Compound  Space group  Case  Method  Result
YTiNbO6  P-31c, No. 163  T = 300 K  ML-r2SCAN meta-GGA  isotopically pure lattice thermal conductivity 4.5 W/m·K
BiSeI (bismuth selenoiodide)  P3m1, No. 156  -  ML-r2SCAN+D4  isotope-pure κph at room temperature, averaged over directions (BTE, r2SCAN) 2.03 W/m·K
Ba2AlTaO6  Fm-3m  at 300 K  ML-r2SCAN meta-GGA  isotopically pure lattice thermal conductivity 9.6 W/m·K
LiAl5B2Se8S  P-1, No. 2  T = 300 K  ML-r2SCAN meta-GGA  isotopically pure lattice thermal conductivity 4.2 W/m·K
Al2Ga2SnSe7  Pm  -  ML-r2SCAN+rVV10  isotope-pure κph at room temperature, averaged over directions (BTE, r2SCAN) 1.74 W/m·K
In12CuPtRhS13  C2, No. 5  T = 300 K  ML-r2SCAN+rVV10  isotopically pure lattice thermal conductivity 2.15 W/m·K
MgHgGe2As4  I-4, No. 82  -  ML-r2SCAN+rVV10  isotope-pure κph at room temperature, averaged over directions (BTE, r2SCAN) 2.81 W/m·K
K3Na2AlGe2S8  C2, No. 5  T = 300 K  ML-r2SCAN meta-GGA  isotopically pure lattice thermal conductivity 0.56 W/m·K
HgGa2Se3  P42/nmc  at 300 K  ML-r2SCAN meta-GGA  isotopically pure lattice thermal conductivity 1.59 W/m·K
Cs4HgGa12Sb6P4  R-3, No. 148  -  ML-r2SCAN meta-GGA  isotope-pure κph at room temperature, averaged over directions (BTE, r2SCAN) 1.42 W/m·K
Be2AlSi2Ag9Te8S4  Cc  temperature: 300  ML-r2SCAN meta-GGA  isotope-pure κph at room temperature, averaged over directions (BTE, r2SCAN) 0.40 W/m·K
CuHfZr3Ta3O16  P1, No. 1  T = 300 K  ML-r2SCAN+U  isotopically pure lattice thermal conductivity 2.82 W/m·K
SrMnB2O5  Pbca, No. 61  T = 300 K  ML-r2SCAN+U  isotopically pure lattice thermal conductivity 2.66 W/m·K
HfGeO4 (hafnium germanate)  C2/m, No. 12  T = 300 K  ML-r2SCAN+U  isotopically pure lattice thermal conductivity 11.5 W/m·K
Ti2MnSn2WO12  P-1, No. 2  T = 300 K  ML-r2SCAN+U  isotopically pure lattice thermal conductivity 6.0 W/m·K
In2MgPtO6  P21/c, No. 14  T = 300 K  ML-r2SCAN+U  isotopically pure lattice thermal conductivity 5.3 W/m·K